Surrogate-model predictions for known or invented materials (not first-principles results).

Q: What does ML-DFT (r2SCAN) give for AlGa4Mg3Cu2 (P-4m2, No. 115)?
A: The electrical resistivity times electron MFP is 12.5 ×10⁻¹⁶ Ω m².

Task: estimate the ML-r²SCAN+U+rVV10 result for BeCo3Cl8 (P3112) (at 300 K).
Answer: heat capacity at constant volume (C_v) 1.71 MJ/(m³ K)